Neither calculated nor measured, every value below is a machine-learned model's estimate of what the named method would find. Some random noise has been added.

We consider Si-site Be adjacent to N-site Te (Be_Si–Te_N) in β-silicon nitride (#176), for which the surrogate DFT-HSE06 pair binding energy (positive means attraction) for neutral pair from neutral constituents is 6.1 eV.
Within surrogate DFT-r2SCAN, the dopant segregation energy for the Na/Si(001) interface with one magnesium atom in place of a host Si atom (remark: an idealized interface) comes to -1.9 eV.
Based on surrogate r2SCAN+rVV10, the relaxed adhesion energy (work per area to split the interface, minimized over which surface keeps the impurity) for the Pb(001)/ζ-Fe2N-type Mo2C(101) boundary decorated with 9.4 atoms of chlorine per square nanometre (remark: this method has passed no lab check, and failed one on pairs that react) is estimated at 0.4 J/m^2.
The surrogate r2SCAN+rVV10 functional places the film-substrate work of separation (including relaxation, with the impurity remaining on the surface where it is more stable) for a film of Ni(111) on wurtzite-type AlN(10-10) with fluorine impurities at 4.9e14 cm⁻² at the interface (remark: this method failed its lab check) at 1.7 J/m^2.
